ML-r²SCAN predicts that Cr9CoB6 [P-4] has an enthalpy of formation of -0.26 eV atom⁻¹.

ML-r²SCAN+rVV10 gives K2ReCl5F [I4mm] an enthalpy of formation of -1.82 eV atom⁻¹.